Estimated by a model fitted to DFT

With ML-r²SCAN+rVV10, we obtain for Fm-3m PbS(110) on Cmcm InVO4(011) a work of separation of 0.54 J/m².
With ML-r²SCAN+rVV10, we obtain for Fe3O4(100) on top of NaBr(100) (remark: this method failed a lab check: work of separation) a work of separation of 0.57 J/m².
Calculations on Cs2S3(010) on top of AgCuS(010) with ML-r²SCAN+rVV10 yield a work of separation of 0.34 J/m².
Calculations on Fm-3m Rb2Se(110) on Cmc21 Bi2SiO5(100) with ML-r²SCAN+rVV10 yield a work of separation of 0.8 J/m².